{"formula": "amorphous La46Hf42Te6Pb6 oxide", "xc": "ML-r2SCAN with HSE06's shift", "remark": "a learned potential made the glass; this method failed a lab check", "estimated Tauc gap [eV]": 4.2}